Machine-learning estimates, not calculations

- LaPd3(100) with a zirconium trialuminide (001) overlayer: estimated r²SCAN+rVV10 ideal work of separation (W_sep) 5.02 J m⁻²
- magnesium metavanadate (10-1) with a hafnium ditelluride (0001) overlayer: estimated r²SCAN+rVV10 (remark: this method failed a lab check: work of separation) ideal work of separation (W_sep) 0.3 J m⁻²
- Cd(0001) on WSi2(101) (molybdenum disilicide structure): estimated r²SCAN+rVV10 (remark: this method has passed no lab check, and failed one on pairs that react) separation work 1.51 J m⁻²
- thorium diselenide (001) with a LuPd(110) overlayer: estimated r²SCAN+rVV10 (remark: this method failed a lab check: work of separation) ideal work of separation (W_sep) 1.59 J m⁻²
- Co2MnSi(110) with a praseodymium(0001) overlayer: estimated r²SCAN+rVV10 ideal work of separation (W_sep) 3.07 J m⁻²
- calcium orthogermanate (100) with a β-W(110) overlayer: estimated r²SCAN+rVV10 (remark: this method failed a lab check: work of separation) ideal work of separation (W_sep) 1.73 J m⁻²
- potassium(111) with a bismuth ruthenate (111) overlayer: estimated r²SCAN+rVV10 ideal work of separation (W_sep) 1.72 J m⁻²
- HgCdTe2(001) [zincblende (100)] with a Nb3B4(001) overlayer: estimated r²SCAN+rVV10 (remark: this method failed a lab check: work of separation) ideal work of separation (W_sep) 2.2 J m⁻²
- indium(101) with a silver(110) overlayer: estimated r²SCAN+rVV10 ideal work of separation (W_sep) 1.69 J m⁻²
- tin(101) with a Mo3B2(110) overlayer: estimated r²SCAN+rVV10 ideal work of separation (W_sep) 3.2 J m⁻²
- zinc silicon arsenide (100) with a TiRu(100) overlayer: estimated r²SCAN+rVV10 (remark: this method failed a lab check: work of separation) ideal work of separation (W_sep) 2.93 J m⁻²
- trititanium aluminide (0001) with a Sr2Nb5O9(001) overlayer: estimated r²SCAN+rVV10 ideal work of separation (W_sep) 2.35 J m⁻²